Surrogate-model predictions

{"compound": "trigonal MgCl2 (0001)/rhombohedral BaGeF6 (11-20) interface", "method": "surrogate r2SCAN+rVV10", "work of separation [J/m^2]": 0.17}
{"compound": "Al (001)/O-terminated PtCoO2 (0001) interface", "method": "surrogate r2SCAN+rVV10", "remark": "this method has passed no lab check, and failed one on pairs that react", "work of separation [J/m^2]": 4.35}
{"compound": "tetragonal Pt3Ge (112)/hexagonal NbAu2 (10-10) interface", "method": "surrogate r2SCAN+rVV10", "work of separation [J/m^2]": 4.66}
{"compound": "fcc Co (110)/cubic TmAu (110) interface", "method": "surrogate r2SCAN+rVV10", "work of separation [J/m^2]": 3.51}